Approximate values from a learned model for known or invented materials.

SnTiPoO₆ (P-4)
functional: ML-DFT-r2SCAN
shear modulus: 75 GPa

Ni₃Co₂ (R-3m)
functional: ML-DFT-r2SCAN
shear modulus: 106 GPa

Sn₂Si (P-3)
functional: ML-DFT-r2SCAN
shear modulus: 31.3 GPa

BiZrSbO6 (P-31c)
functional: ML-DFT-r2SCAN
shear modulus: 64 GPa

Ni4SnZn7 (P-43m)
functional: ML-DFT-PBEsol
shear modulus: 46.0 GPa

TaCu₁₅Y₇LiO₃₂ (P1)
functional: ML-r²SCAN+U
shear modulus: 71 GPa

Al₄Hf₄C₃N (P2/m)
functional: ML-DFT-r2SCAN
shear modulus: 119 GPa

Ba4Mg3Ga (P4/mmm)
functional: ML-DFT-r2SCAN
shear modulus: 12.1 GPa

AlCu₅ (P-62m)
functional: ML-DFT-r2SCAN
shear modulus: 52 GPa

KSrNbVO6 (I4122)
functional: ML-DFT-r2SCAN
shear modulus: 107 GPa

Ca2Te6Mo3P4Rh (P21/c)
functional: ML-DFT-r2SCAN
shear modulus: 29.5 GPa

HfInSe₄ (P2/m)
functional: ML-r²SCAN+rVV10
shear modulus: 15.1 GPa

Ga₃Pt₂Mg₃ (Cmcm)
functional: ML-DFT-r2SCAN
shear modulus: 30.1 GPa

Mo₂NiMnSr (Immm)
functional: ML-DFT-r2SCAN
shear modulus: 39.6 GPa

MgTm₂S₄ (Fd-3m)
functional: ML-r²SCAN+rVV10
shear modulus: 28.1 GPa

As₃BaBiZrTe₃ (P2₁)
functional: ML-DFT-r2SCAN
shear modulus: 19.9 GPa